Machine-learning estimates, not calculations

Task: estimate the ML-HSE06 result for the Hf vacancy and the Zr monovacancy side by side in Hf0.5Zr0.5O2 in hafnia's polar orthorhombic form, with Hf and Zr in alternate (001) planes (remark: shallow levels aren't counted).
Answer: location of ε(-2/-3) above the valence band edge 2 eV

Q: What does surrogate HSE06 give for the nearest-neighbour configuration of Ti substituting for Hf and Nb on the Hf sublattice in monoclinic HfO2 (space group P21/c) (remark: shallow levels aren't counted)?
A: The transition level above valence band (-2/-3) is 5.49 eV.

Q: What does estimated HSE06 give for a missing Al atom beside Li replacing an Al atom in wurtzite AlN (space group P63mc) (remark: shallow levels aren't counted)?
A: The ε(-4/-5) referenced to the valence band edge is 3.8 eV.

Q: What does estimated HSE06 give for I on O's site next to interstitial H in θ-Al2O3 (remark: shallow levels aren't counted)?
A: The +2/0 ionization level above the VBM is 3.72 eV.

Q: What does estimated HSE06 give for a single In atom replacing Si in the first coordination shell of the Pd-on-Si substitution in silicon (remark: shallow levels aren't counted)?
A: The thermodynamic charge transition level (+1/0) from the valence band is 0.45 eV.

Q: What does estimated HSE06 give for a complex of sodium on the gallium site and zinc on the gallium site in β-Ga2O3 (remark: shallow levels aren't counted)?
A: The transition level for -2/-3 relative to the VBM is 2.15 eV.

Q: What does ML-estimated HSE06 give for C substituting for Si as a nearest neighbour of Zn substituting for C in 4H-SiC (remark: shallow levels aren't counted)?
A: The ε(0/-1) − E_V is 1.34 eV.

Task: estimate the estimated HSE06 result for the Ca_Si-Li_Si pair in α-quartz SiO2 (remark: shallow levels aren't counted).
Answer: transition level above valence band (+1/0) 1.61 eV

Q: What does ML-HSE06 give for the Fe_Zr-Se_O complex in monoclinic ZrO2 (remark: shallow levels aren't counted)?
A: The +5/+4 thermodynamic level (from VBM) is 0.07 eV.

Task: estimate the ML-predicted HSE06 result for a W atom occupying a Ga site beside Na substituting for Ga in alpha-GaN (remark: shallow levels aren't counted).
Answer: location of ε(+1/0) above the valence band edge 2.11 eV

Q: What does ML-predicted HSE06 give for the Ta_Si-H_i pair in β-Si3N4 (space group P63/m) (remark: shallow levels aren't counted)?
A: The position of the +2/0 level above the VBM is 2.11 eV.

Task: estimate the estimated HSE06 result for the nearest-neighbour pair of the Mg-on-Zn substitution and the Br_O substitutional defect in crystalline InGaZnO4, with Ga and Zn ordered in rows (remark: shallow levels aren't counted).
Answer: transition level above valence band (+3/+2) 0.07 eV